Surrogate-model predictions

* tetragonal NbAs(001) on an orthorhombic IrGe(011) substrate: ML-predicted r2SCAN+rVV10 work of separation 4.13 J/m²
* hexagonal Pd2Si(10-10) on a hexagonal Nb3S4(10-10) substrate: ML-predicted r2SCAN+rVV10 work of separation 1.83 J/m²